Estimated by a model fitted to DFT

| Compound | Theory | Remark | Work of separation [J/m²] |
|---|---|---|---|
| hexagonal Hf$_{5}$Si$_{3}$(10$\bar{1}$0) on an anti-ThCr2Si2-type Gd$_{2}$BiO$_{2}$(001) substrate | ML-predicted r²SCAN+rVV10 | - | 2.79 |
| bcc tungsten(110) on a rhombohedral RbSmS$_{2}$(0001) substrate | ML-predicted r²SCAN+rVV10 | this method failed a lab check: work of separation | 0.33 |
| Cu$_{3}$Au(111)/magnesium diboride (10$\bar{1}$1) interface | ML-predicted r²SCAN+rVV10 | this method has passed no lab check, and failed one on pairs that react | 2.68 |
| cubic lithium bromide (100) on a tetragonal bismuth oxychloride (001) substrate | ML-predicted r²SCAN+rVV10 | - | 0.4 |
| hexagonal ruthenium(10$\bar{1}$1) on a monoclinic tantalum triselenide (001) substrate | ML-predicted r²SCAN+rVV10 | - | 2.39 |
| hexagonal titanium diboride (10$\bar{1}$2) on a tetragonal CoPt(001) substrate | ML-predicted r²SCAN+rVV10 | - | 4.59 |
| rhombohedral GST124(0001) on an antiperovskite Sr$_{3}$BiN(110) substrate | ML-predicted r²SCAN+rVV10 | - | 0.73 |
| cubic zirconium dodecaboride (110) on a titanium disilicide (021) [Cmcm] substrate | ML-predicted r²SCAN+rVV10 | - | 2.86 |